## triclinic Tl2Mn3Sr2BaBr18 (#1)
ML-r2SCAN+U+rVV10 results
formation energy: -1.39 eV per atom

## monoclinic NiSe2Br (#12)
ML-HSE06 results
estimated band gap: 0.00 eV

## MgCu2 on Ge(110)
ML-r2SCAN with HSE06 band edges results
remark: this method failed a lab check
electron barrier: 0.53 eV

## LaSmO3 (Pnma), La and Sm on each other's sites, charge: 0
ML-r²SCAN results
energy to exchange two nearby atoms: 0.31 eV

## amorphous P74Fe19Zr7 oxide
ML-r²SCAN results
remark: a learned potential made the glass
static dielectric constant: 6.71

## amorphous Zr42Pb40Mg18 oxide
ML-r2SCAN+rVV10 results
remark: a learned potential made the glass
Young's modulus: 63 GPa

## amorphous Sr0.36Al0.27B0.25Ge0.12OxNy (N/(N+O) = 0.42)
ML-r²SCAN results
remark: a learned potential made the glass
static dielectric constant: 10.4

## orthorhombic YTeF (#63)
ML-r²SCAN results
formation energy: -2.91 eV per atom

## orthorhombic SiFe4 (#69), (101) face
ML-r²SCAN results
work function: 4.10 eV

## monoclinic Co3In2Al3Ba4Ge8 (#6)
ML-r²SCAN results
plasma frequency: 1.90 eV

## interface between CoAl (110) and rutile-type TiO2 (110)
ML-r2SCAN+rVV10 with HSE06 band edges results
electron barrier: 0.36 eV

## tetragonal VTa9O25 (#82)
ML-r²SCAN results
formation energy: -3.08 eV per atom

## Si1−xGex (x = 0.46875)/AlAs0.4375P0.4375Sb0.125 interface, pseudomorphic on Si0.875Ge0.125(001)
ML-HSE06 + SOC results
remark: this method failed a lab check
electron barrier from the first layer into the second: -0.14 eV

## rhombohedral WSc6O12 (#148), at 300 K
ML-r²SCAN results
isotopically pure lattice thermal conductivity: 5.6 W/(m K)

## Pnma SrSnO3(001) on Cmc21 HfGeTe4(010)
ML-r2SCAN+rVV10 with HSE06 band edges results
valence offset (film less substrate): -3.01 eV

## rhombohedral GeAs2Se4 (#166), Tl replacing Ge
an ML model of the study of a defect (r2SCAN+rVV10, against HSE06's band edges) results
remark: further charges may be stable
defect's formation energy in mid-gap, under the growth that favours it: -0.06 eV

## Ga/diamond (100) stack
ML-r²SCAN results
interface energy: 3.77 J/m²

## orthorhombic Pt2MnO4 (#25)
ML-r²SCAN results
bulk modulus: 192 GPa

## CdxMg1−xS (x = 0.75)/InxAl1−xP (x = 0.25) interface, pseudomorphic on InP(001)
ML-HSE06 + SOC results
remark: this method failed a lab check
hole barrier from the first layer into the second: -1.05 eV

## InAs/In0.5625Al0.4375As0.375Sb0.625 interface, pseudomorphic on InP(110)
ML-HSE06 + SOC results
remark: this method failed a lab check
hole barrier from the first layer into the second: -0.40 eV

## monoclinic Cd16Hg8Mg8OSe31 (#8)
ML-HSEsol results
estimated band gap: 1.32 eV

## Al4SbAs3 (P-43m), Si on As's site, in the growth that favours it most
ML-r2SCAN+rVV10 with HSE06 band edges results
remark: further charges may be stable
formation energy with Fermi level in mid gap: 0.77 eV

## PdNd2SrO6 (R3)
ML-r2SCAN+U results
mean electron effective mass: 3.9 electron masses

## amorphous Si0.55Sr0.37Al0.08OxNy (N/(N+O) = 0.33)
ML-r²SCAN results
remark: a learned potential made the glass
formation energy: -2.47 eV/atom